# Output of a DFT surrogate for real and hypothetical materials (not first-principles results)

TiAg4PdF12 in P42/mnm by ML-r2SCAN meta-GGA => specific heat c$_{v}$ at 298 K 0.483 J/g·K
ScCeO2Se in P3m1 by ML-r2SCAN meta-GGA => m$_{e}$*[001] 2.57 m₀
Rb2CuAg2F6 in P-3 by ML-r2SCAN meta-GGA => r²SCAN bandgap excluding SOC 1.20 eV
LaBeAl$_{6}$ in P$\bar{6}$m2 by ML-r2SCAN meta-GGA => reflectance at a wavelength of 650 nm 71.5 %